Crystal & Symmetry & System & Theory & Antisite pair formation energy (nearby sites) [eV] \\
\hline
SnV$_2$C & No. 194 & vanadium–tin anti-site defect pair, charge: 0 & ML-DFT-r2SCAN & 3.65 \\
In$_2$Sr$_4$O & No. 141 & strontium–indium anti-site defect pair, charge: 0 & ML-DFT-r2SCAN & 2.78 \\
Te5Ti3S12 & P-62m & Te and Ti on each other's sites, charge: 0 & ML-DFT-r2SCAN & 1.60 \\
Pd$_4$HfSc & No. 12 & palladium–hafnium anti-site defect pair, charge: 0 & ML-DFT-r2SCAN & 1.73 \\
Mo$_2$ScN$_3$ & No. 12 & nitrogen–molybdenum anti-site defect pair, charge: 0 & ML-DFT-r2SCAN & 8.30 \\
ZnGeAs2 & I-42d & As and Ge on each other's sites, charge: 0 & ML-r²SCAN+rVV10 & 1.31 \\
Ir$_5$TiMg$_2$Si$_2$ & No. 127 & magnesium–titanium anti-site defect pair, charge: 0 & ML-DFT-r2SCAN & 0.29 \\
Ag4 Al2 S5 Sr1 Te1 & P-1, no. 2 & pair of Ag_Al and Al_Ag antisite defects, charge: 0 & ML-DFT-r2SCAN & 1.45 \\
Y3LiSnS7 & P63 & Li and Sn on each other's sites, charge: 0 & ML-DFT-r2SCAN & 2.12 \\
Mn$_3$O$_2$ & No. 62 & manganese–oxygen anti-site defect pair, charge: 0 & ML-DFT-r2SCAN & 5.19 \\
AlSiO$_2$N & No. 10 & aluminum–nitrogen anti-site defect pair, charge: 0 & ML-DFT-r2SCAN & 11.43 \\
CoFeZnMn & No. 6 & cobalt–manganese anti-site defect pair, charge: 0 & ML-DFT-r2SCAN & -0.13 \\
Co$_3$Ta & No. 221 & tantalum–cobalt anti-site defect pair, charge: 0 & ML-DFT-r2SCAN & 2.01 \\
Mg2Pd5Cd & C2/c & Mg and Pd on each other's sites, charge: 0 & ML-DFT-r2SCAN & 0.54 \\
RhNiP2 & P63/mmc & Ni and Rh on each other's sites, charge: 0 & ML-DFT-r2SCAN & 0.47 \\
HoNaTe$_2$ & No. 166 & sodium–tellurium anti-site defect pair, charge: 0 & ML-r²SCAN+rVV10 & 4.82 \\
Ta$_5$NiCa$_3$ & No. 193 & calcium–nickel anti-site defect pair, charge: 0 & ML-r²SCAN+rVV10 & 2.53 \\
W$_3$Ge & No. 221 & germanium–tungsten anti-site defect pair, charge: 0 & ML-DFT-r2SCAN & 1.97 \\
Sn$_5$Ni$_{11}$ & No. 221 & nickel–tin anti-site defect pair, charge: 0 & ML-DFT-r2SCAN & 1.56 \\
Fe$_2$P$_2$O$_7$Cl$_2$ & No. 5 & iron–chlorine anti-site defect pair, charge: 0 & ML-DFT-r2SCAN & 4.03 \\
RuScSrO$_6$ & No. 149 & strontium–scandium anti-site defect pair, charge: 0 & ML-DFT-r2SCAN & 1.96 \\
AuPd$_2$Sn$_3$Ni$_2$Fe$_4$ & No. 63 & iron–palladium anti-site defect pair, charge: 0 & ML-DFT-r2SCAN & 0.15 \\
ordered Ga$_{0.25}$Al$_{0.75}$As & No. 14 & aluminum–gallium anti-site defect pair, charge: 0 & ML-DFT-r2SCAN & -0.08 \\
Cu2Th3S7 & P1 & Th and Cu on each other's sites, charge: 0 & ML-DFT-r2SCAN & 2.93 \\